Surrogate-model predictions

ML-predicted r²SCAN+rVV10 predicts that C15 NdPt2(100) on tetragonal Zr3Te(100) has a work of interfacial separation of 3.5 J m⁻².
ML-predicted r²SCAN+rVV10 gives Fm-3m NaBr(100) on Fm-3m LiI(110) a work of interfacial separation of 0.2 J m⁻².
ML-predicted r²SCAN+rVV10 predicts that Pm-3n Nb3Ge(100) on Cmcm HfGe2(010) has a work of interfacial separation of 3.8 J m⁻².
ML-predicted r²SCAN+rVV10 predicts that Pm-3m TiRu(100) on F-43m SiC(110) (remark: this method failed a lab check: work of separation) has a work of interfacial separation of 4.5 J m⁻².